Surrogate-model predictions

With surrogate r2SCAN+rVV10, we obtain for the yttrium monoselenide (100)/ScPt(111) interface a work of separation W_sep of 1.9 J/m².

With surrogate r2SCAN+rVV10, we obtain for the hafnium(10-11)/Ta2Ni(110) interface a work of separation W_sep of 4.41 J/m².

With surrogate r2SCAN+rVV10, we obtain for the copper(111)/nickel carbide (11-23) interface a work of separation W_sep of 3.65 J/m².

With surrogate r2SCAN+rVV10, we obtain for P42/mnm CoGa3(001) on Fm-3m Ni(111) a work of separation W_sep of 3.43 J/m².